Estimates, from a fitted model

# ML-estimated highest zone-center phonon frequency [cm⁻¹]
CoP<sub>2</sub>O<sub>4</sub>: 1100
CaK<sub>2</sub>Ge<sub>2</sub>: 270
HfZrC2: 570
Cs<sub>6</sub>Na<sub>3</sub>GdN<sub>4</sub>: 420
Sr<sub>2</sub>P<sub>2</sub>PdO<sub>8</sub> (space group C2/m, no. 12): 1100
K<sub>2</sub>NaAl<sub>0.98</sub>La<sub>0.02</sub>F<sub>6</sub>: 590
Rb<sub>2</sub>Pd<sub>3</sub>S<sub>4</sub>: 390
Na<sub>5</sub>Nb<sub>3</sub>Fe<sub>2</sub>O<sub>12</sub>: 780
S<sub>3</sub>Cl<sub>2</sub> (trisulfur dichloride): 520
Sc0.9MnFe0.1O3: 690
WNb3Te10 (space group Fddd): 260
Yb(OsSb<sub>3</sub>)<sub>4</sub>: 230
K<sub>3</sub>LaGeF<sub>10</sub>: 550
Cs<sub>3</sub>Sb<sub>2</sub>F<sub>9</sub>: 530
ScO<sub>2</sub> (scandium dioxide): 850
KBa<sub>3</sub>H<sub>7</sub>: 1100
Ta<sub>0.46</sub>Zr<sub>0.54</sub>N: 590
Li<sub>3</sub>La<sub>2</sub>Br<sub>9</sub> (space group R-3c, no. 167): 240
Ba<sub>2</sub>Cu<sub>0.99</sub>Cd<sub>0.01</sub>WO<sub>6</sub>: 830
Al<sub>4</sub>Ni<sub>3</sub>Bi<sub>8</sub>O<sub>21</sub>: 780
Cs<sub>2</sub>WC<sub>2</sub>: 1400
Cs<sub>2</sub>GeBr<sub>6</sub>: 240
LiAl<sub>12</sub>: 350
Mg2Pd: 280
VFe<sub>0.8</sub>In<sub>0.2</sub>MoO<sub>7</sub>: 1000
Cs<sub>2</sub>MgZn<sub>2</sub>SnF<sub>12</sub>: 600
Rb<sub>4</sub>PbSe<sub>2</sub>ICl<sub>13</sub>: 320
KTa<sub>2</sub>N<sub>3</sub>: 660
AlS (space group P63/mmc): 490
NaLuNbCoO<sub>6</sub>: 800
DyBiO<sub>3</sub>: 610
Sc<sub>6</sub>IrS<sub>2</sub>: 330